Provenance: each value below was estimated by a machine-learned model emulating the named method, and none was calculated or measured. Some random noise has been added.

With ML-DFT-HSE06, the association energy (neutral pair from neutral constituents, positive means attraction) for the Y_Zr–N_O pair in monoclinic zirconium oxide (P2₁/c, #14) is about 0.17 eV.
Using ML-DFT-HSE06, we find that the complex binding energy (energy cost of separating the pair) for neutral pair from neutral constituents for Mo on Ge's site next to interstitial N in diamond-cubic Ge (Fd-3m) is 2.49 eV.
Method: ML-DFT-r2SCAN; property: best-site segregation energy (interface minus semiconductor interior); structure: the H_i defect at the plane of contact between a-La2O3 and Si(001) (remark: an idealized interface; a learned potential made the glass); value: -0.3 eV.
We consider the phosphorus-on-Ge substitution at the junction of ZrSi2 and Ge(001) (remark: an idealized interface), for which the ML-DFT-r2SCAN segregation energy (negative when the best interface site is more stable than a site inside the semiconductor) is -2.5 eV.
The best-site segregation energy (interface minus semiconductor interior) that ML-DFT-r2SCAN assigns to interstitial lithium located at the Ge(110)/TaC (rock salt) boundary (remark: an idealized interface) is -0.6 eV.
